Estimated by a model fitted to DFT

RuB₂(100) [Pmmn] grown on Ta(100) [Im3̄m] / surrogate r2SCAN+rVV10 / work of separation 4.94 J/m²
LiTl(111) [Pm3̄m] grown on AuZn(100) [Pm3̄m] / surrogate r2SCAN+rVV10 / work of separation 1.91 J/m²
Gd₂BiO₂(001) [I4/mmm] grown on ZrMo₂(110) [Fd3̄m] / surrogate r2SCAN+rVV10 / work of separation 2.98 J/m²
Fm-3m Ac(100) on Cmcm YSi(001) / surrogate r2SCAN+rVV10 / work of separation 1.66 J/m²
Nb₂C(201) [Pnma] grown on CaAg(010) [Cmcm] / surrogate r2SCAN+rVV10 / work of separation 2.06 J/m²
Ta₂AlC(0001) [P6₃/mmc] grown on Li(100) [Im3̄m] / surrogate r2SCAN+rVV10 / work of separation 2.41 J/m²
Na(100) [Im3̄m] grown on MgSe(100) [Fm3̄m] / surrogate r2SCAN+rVV10 (remark: this method failed a lab check: work of separation) / work of separation 0.47 J/m²
Pt(111) [Fm3̄m] grown on Ca₂Sn(100) [Pnma] / surrogate r2SCAN+rVV10 (remark: this method failed a lab check: work of separation) / work of separation 2.65 J/m²